Surrogate-model predictions for possibly hypothetical materials (not simulated directly)

Ru on Nb's site in CsNbB2O6 (Pmn21) was studied in ML-r²SCAN with HSE06 band edges (remark: further charges may be stable), where its transition level above valence band (0/-1) equals 2.64 eV. Within ML-HSE06, Rh_O in monoclinic O₇V₂Zn₂ (#15) (remark: further charges may be stable) is found to have a transition level above valence band (0/-1) of 2.88 eV.